# Machine-learning estimates for real and hypothetical materials (not calculations)

C<sub>14</sub>H<sub>30</sub>Sb<sub>4</sub>O<sub>10</sub> in No. 2; ML-r2SCAN+rVV10 shifted to the HSE06 gap; efficiency of an ideal solar cell 0.5 μm thick by direct absorption 0.1 %